an yttrium platinum antimonide (110) [F-43m]/chromium disilicide (10-10) [P6222] heterostructure was studied in ML-r2SCAN+rVV10 with HSE06 band edges, where its valence band offset (film relative to the substrate) equals 0.51 eV.
a CaZnF4(001) [I41/a]/strontium pyroniobate (010) [Cmc21] heterostructure was studied in ML-r2SCAN+rVV10 with HSE06 band edges, where its valence band offset (film relative to the substrate) equals -2.00 eV.
an indium borate (10-11) [R-3c]/tin dioxide (100) [P42/mnm] heterostructure was studied in ML-r2SCAN+rVV10 with HSE06 band edges, where its valence band offset (film relative to the substrate) equals 0.44 eV.
a silica(01-11) [P3221]/zinc tin phosphide (110) [I-42d] heterostructure, lattice match 2 was studied in ML-r2SCAN+rVV10 with HSE06 band edges, where its valence band offset (film relative to the substrate) equals -3.44 eV.
Within ML-r2SCAN+rVV10 with HSE06 band edges, a Si3Ge(110) [P-4m2] [diamond structure (100)]/cadmium diphosphide (100) [Pna21] heterostructure is found to have a valence band offset (film relative to the substrate) of 0.71 eV.
a zirconium disulfide (0001) [P-3m1]/zinc thioaluminate (100) [Fd-3m] heterostructure was studied in ML-r2SCAN+rVV10 with HSE06 band edges, where its valence band offset (film relative to the substrate) equals 0.86 eV.
a calcium cyanamide (01-12) [R-3m]/copper niobium sulfide (110) [P-43m] heterostructure was studied in ML-r2SCAN+rVV10 with HSE06 band edges, where its valence band offset (film relative to the substrate) equals -0.63 eV.
Within ML-r2SCAN+rVV10 with HSE06 band edges, Fm-3m LiBr(100) on Fm-3m PbS(100) is found to have a valence band offset (film relative to the substrate) of -2.36 eV.
a RbSmSe2(10-14) [R-3m]/MgRh2O4(110) [Fd-3m] heterostructure was studied in ML-r2SCAN+rVV10 with HSE06 band edges (remark: 4f levels left out), where its valence band offset (film relative to the substrate) equals 0.48 eV.
Within ML-r2SCAN+rVV10 with HSE06 band edges, a magnesium fluoride (100) [P42/mnm]/SrIn2P2(0001) [P63/mmc] heterostructure is found to have a valence band offset (film relative to the substrate) of -6.71 eV.
R-3c Cr2O3(01-12) on Fm-3m K2PdCl6(110) was studied in ML-r2SCAN+rVV10 with HSE06 band edges, where its valence band offset (film relative to the substrate) equals 0.30 eV.
Within ML-r2SCAN+rVV10 with HSE06 band edges, a CaGeN2(110) [I-42d]/indium phosphide (111)A [F-43m] heterostructure, lattice match 3 is found to have a valence band offset (film relative to the substrate) of -0.90 eV.